Learned estimates of DFT results for known or invented materials (not simulated directly)

## LaNb4S8 (0001) in P63/mmc
ML-DFT-r2SCAN results
electron work function: 2.3 eV

## Mo alloyed with Zr (T = 600 K)
ML-DFT-r2SCAN results
grain-boundary segregation free energy ΔG_seg: -0.6 eV